# Properties predicted by machine learning for materials that may not exist (not first-principles results)

ML-r²SCAN+rVV10 gives triclinic CrSnSbTe3Se3 (P1) a shear modulus of 16.9 GPa.
ML-HSEsol gives monoclinic CaV2O6 (C2/m) an E_f of -2.74 eV per atom.